# Values estimated by a neural network for known or invented materials (not calculations)

According to ML-PBEsol, the (0 0 1) OsAg2 surface [I4/mcm] has an E_vac − E_F of 4.19 eV.

At the ML-HSE06 level, C7H7NO6Sr [P-1] shows an ε_inf of 2.68.

At the ML-r2SCAN+rVV10 level, CuZn(110) on LiF(001) (rock salt structure) (remark: this method failed a lab check) shows an interface separation energy of 0.31 J/m².

At the ML-HSE06 + spin-orbit coupling level, In0.125Ga0.875As/Ge on GaAs(110) (remark: this method failed a lab check) shows a conduction-band edge of the second layer above that of the first layer of 0.10 eV.

At the ML-r2SCAN+rVV10 level, monolayer SnS on ZrSiS shows an unrelaxed interfacial cleavage energy of 0.35 J/m².

At the ML-r2SCAN+U on a learned potential's paths level, Sr migration by the vacancy mechanism in Sr2CoSbO6 [C2/m] (charge: 2, path: the easiest) shows a migration energy of 2.95 eV.

At the ML-r2SCAN+rVV10 level, the (1 0 1) Ba2Na3Zn6In2Pd6 surface [Cm] shows an E_vac − E_F of 3.21 eV.

At the ML-r2SCAN+rVV10 level, the (01-11) ZnGe2Te2 surface [P-3m1] shows an E_vac − E_F of 4.91 eV.

According to ML-r2SCAN+U+rVV10, the (0 0 1) CuFe2O4 surface [I4_1/a] has a surface formation energy of 1.46 J/m².

According to ML-r2SCAN, CoRh6Pt [C2/m] has a plasma frequency ω_p of 4.48 eV.

According to ML-r2SCAN+rVV10, non-crystalline (TiO2)0.46(TeO2)0.29(ZrO2)0.25 (remark: a learned potential made the glass) has a Young's modulus E of 88 GPa.

At the ML-r2SCAN+U and HSE06 level, NdUMn3O7 [I4_122] shows a static k value of 18.4.